# Learned estimates of DFT results for known or invented materials (not first-principles results)

At the ML-r2SCAN meta-GGA level, Pd2TaAl in P4/mmm shows an ε$_{2}$^inter(1 eV) of 24.1.
According to ML-r2SCAN meta-GGA, Hf$_{2}$Pd$_{3}$Au in #99 has an ε$_{2}$^inter(1 eV) of 16.4.
At the ML-r2SCAN meta-GGA level, HfMoPdAl in #99 shows an ε$_{2}$^inter(1 eV) of 29.2.
According to ML-r2SCAN meta-GGA, VAg$_{4}$Pd$_{3}$ in #139 has an ε$_{2}$^inter(1 eV) of 45.4.
At the ML-r2SCAN meta-GGA level, Ca$_{10}$La$_{3}$Y$_{2}$Si$_{20}$Pt$_{15}$ in #160 shows an ε$_{2}$^inter(1 eV) of 24.0.
At the ML-r2SCAN meta-GGA level, Ti$_{6}$Mg$_{2}$CN in #225 shows an ε$_{2}$^inter(1 eV) of 23.5.
At the ML-r2SCAN meta-GGA level, ScVPt6 in Pmmm shows an ε$_{2}$^inter(1 eV) of 38.4.
At the ML-r2SCAN meta-GGA level, Zr$_{5}$InCu$_{12}$Si$_{6}$Ag in #166 shows an ε$_{2}$^inter(1 eV) of 31.7.
According to ML-r2SCAN meta-GGA, Ti$_{5}$Ge$_{3}$Si in #193 has an ε$_{2}$^inter(1 eV) of 27.2.
At the ML-r2SCAN meta-GGA level, SrIn2Ga2Cu3IrRh8 in Pmma shows an ε$_{2}$^inter(1 eV) of 37.9.
According to ML-r2SCAN meta-GGA, La$_{30}$Al$_{5}$Ni$_{2}$Ag$_{3}$ in #63 has an ε$_{2}$^inter(1 eV) of 50.7.
At the ML-r2SCAN meta-GGA level, SrCo$_{4}$Ge$_{2}$ in #136 shows an ε$_{2}$^inter(1 eV) of 33.6.
At the ML-r2SCAN meta-GGA level, Rh2MnIn in C2/c shows an ε$_{2}$^inter(1 eV) of 33.2.
At the ML-r2SCAN meta-GGA level, Mg$_{4}$CoIn in #15 shows an ε$_{2}$^inter(1 eV) of 46.4.
At the ML-r²SCAN+rVV10 level, BaMg$_{3}$Pd in #31 shows an ε$_{2}$^inter(1 eV) of 37.1.
According to ML-r2SCAN meta-GGA, Sc2Al9Ni4Ag3 in P4/mmm has an ε$_{2}$^inter(1 eV) of 29.0.
At the ML-r2SCAN meta-GGA level, MgHfCu$_{10}$ in #47 shows an ε$_{2}$^inter(1 eV) of 37.7.
According to ML-r2SCAN meta-GGA, Sr$_{4}$Ga$_{16}$Ir$_{7}$OsRh$_{4}$ in #166 has an ε$_{2}$^inter(1 eV) of 27.7.
At the ML-r2SCAN meta-GGA level, SrThPt4 in F-43m shows an ε$_{2}$^inter(1 eV) of 36.3.
At the ML-r2SCAN meta-GGA level, YHf3Pt4 in Pmma shows an ε$_{2}$^inter(1 eV) of 36.1.
According to ML-r2SCAN meta-GGA, Zr$_{3}$Pd$_{3}$Al$_{2}$ in #193 has an ε$_{2}$^inter(1 eV) of 32.7.
According to ML-r2SCAN meta-GGA, Ti3TaC4 in Pm-3m has an ε$_{2}$^inter(1 eV) of 8.1.
According to ML-r2SCAN meta-GGA, Sr$_{2}$Mg$_{6}$PdZn in #225 has an ε$_{2}$^inter(1 eV) of 20.3.
At the ML-r2SCAN meta-GGA level, Zn$_{3}$Bi$_{4}$RhAu in #121 shows an ε$_{2}$^inter(1 eV) of 45.4.